Estimates for ideal, clean interfaces

Within estimated r2SCAN+rVV10, orthorhombic Ir₂Si(010) on top of orthorhombic Pd₃S(001) is found to have a work per unit area to separate the interface into two free surfaces of 3.11 J/m².
Within estimated r2SCAN+rVV10, GaN(10−10) covered by Ir(001) (remark: this method failed its lab check) is found to have a reversible work per unit area to separate the interface into two free surfaces of 3.02 J/m².
Within estimated r2SCAN+rVV10, tetragonal AlGaAs₂(001) [zincblende (100)] on top of hexagonal CuScO₂(11-20) is found to have a work per unit area to separate the interface into two free surfaces of 1.06 J/m².
Within estimated r2SCAN+rVV10, hexagonal Mg(10-11) on top of cubic MgPd(110) is found to have a work per unit area to separate the interface into two free surfaces of 2.04 J/m².
Within estimated r2SCAN+rVV10, tetragonal Ba₄Sb₂O(001) on top of tetragonal Ba₂OTe(001) is found to have a work per unit area to separate the interface into two free surfaces of 0.66 J/m².
Cmcm YGe(010) on F-43m HfPdSn(110) was studied in estimated r2SCAN+rVV10 (remark: this method failed a lab check: work of separation), where its work per unit area to separate the interface into two free surfaces equals 2.4 J/m².
Within estimated r2SCAN+rVV10, Pnnm RuSb2(010) on P-3m1 ZrS2(0001) is found to have a work per unit area to separate the interface into two free surfaces of 0.35 J/m².
bct In(001) on top of cubic MgAu(110) was studied in estimated r2SCAN+rVV10, where its work per unit area to separate the interface into two free surfaces equals 1.4 J/m².